# ML estimates

We ran ML-r2SCAN+rVV10 on NiAl (110) bonded to ZrSiO4 (101) (remark: this method failed a lab check) and found that its work of separation (WoS) is 1.3 J/m^2.

We ran ML-r2SCAN+rVV10 on K3PaGe2Sb4Te12 [No. 12] and found that its effective mass of a hole (m*h) is 0.9 m0.

We ran ML-r2SCAN+rVV10 on cesium erbium selenide (CsErSe2) [No. 194] (remark: without LO-TO splitting) and found that its highest-frequency Γ mode without LO–TO splitting is 192 cm-1.

We ran ML-r2SCAN+rVV10 with HSE06 band edges on substitutional Nd on the Rb site in rubidium cadmium phosphide (RbCd4P3) [No. 166] (in the growth that favours it most) (remark: further charges may be stable) and found that its ΔHf (EF = E_VBM + Eg/2) is 0.9 eV.

We ran ML-RPBE on the (10-10) face of YCo5 intermetallic [No. 191] and found that its ΔE_O (RPBE) is -2.2 eV.

When CsSr(CO3)F [No. 187] is calculated with ML-DFT-r2SCAN, the total (electronic + ionic) dielectric constant is 7.

We ran ML-DFT-r2SCAN on niobium zinc copper oxide (Nb2Zn2Cu14O13) [No. 62] and found that its optical dielectric constant calculated with r2SCAN is 7.6.

When Ba3MgTl [Cmcm] is calculated with ML-r2SCAN+rVV10, the modulus of rigidity (G) is 10 GPa.

When C30Li26Co3O16 [No. 2] is calculated with ML-r2SCAN+rVV10, the average electron effective mass is 7 m0.

We ran ML-DFT-r2SCAN on amorphous Mo0.49Si0.51 (mass density 2.637 g cm⁻³) (remark: a learned potential made the glass) and found that its zero-frequency dielectric constant is 18.

We ran ML-r2SCAN+rVV10 on rhombohedral ScAlCO (01-12) covered by face-centered cubic Pt (111), lattice match 2 (remark: this method failed a lab check) and found that its work of interfacial separation is 2.4 J/m^2.

When rhodium silver tin boride (Rh3Ag2SnB) [No. 44] is calculated with ML-DFT-r2SCAN, the modulus of rigidity (G) is 55 GPa.

We ran ML-DFT-r2SCAN on ZnBe4Te4S [No. 160] (temperature: 300) and found that its isotope-pure κph at T = 300 K, averaged over directions (BTE, r2SCAN) is 32 W/(m·K).

We ran ML-r2SCAN+D4 on the (121) face of tin iridium selenide (SnIrSe) [No. 61] and found that its valence band maximum below the vacuum level is 5.0 eV.

We ran ML-DFT-r2SCAN on Ag with K in solid solution (500 K) and found that its ΔG_seg (bulk → GB) is -0.9 eV.

When Pt (001) bonded to Mo-terminated Mo3Si (001) is calculated with ML-r2SCAN+rVV10 (remark: this method failed a lab check), the work of separation (WoS) is 5.0 J/m^2.

When monolayer GaS on HfN(100) is calculated with ML-r2SCAN+rVV10, the rigid work of separation is 1.9 J/m^2.

We ran ML-DFT-r2SCAN on a-Al2O3 with a Tc3Ti overlayer, with 4.5 O/nm² at the interface (remark: a learned potential made the glass; this method failed a lab check) and found that its gate electrode EWF is 4.6 eV.

When amorphous Si85B6Sc5Pd4 oxide is calculated with ML-DFT-r2SCAN (remark: a learned potential made the glass), the zero-frequency dielectric constant is 4.2.

We ran ML-DFT-HSE06 on N on Te's site in Ag2Al2TeSe3 [C2] (remark: further charges may be stable) and found that its E(-/0) - E_VBM is 0.1 eV.

When a pair of K_H and H_K antisite defects in KHSiO3 [No. 64] (charge: 0) is calculated with ML-DFT-r2SCAN, the energy cost of swapping two nearby atoms is 2.9 eV.

We ran ML-r2SCAN+rVV10 with HSE06 band edges on substitutional Sn on the Be site in BeGaAsTe [No. 25] (remark: further charges may be stable) and found that its E(0/+) - E_VBM is 1.2 eV.

We ran ML-r2SCAN+U on ZrSb12O20 [I23] and found that its effective mass of a hole (m*h) is 1.9 m0.

When the (102) face of lanthanum gallium phosphide (LaGa2P3) [No. 11] is calculated with ML-DFT-r2SCAN, the specific surface energy is 0.6 J/m^2.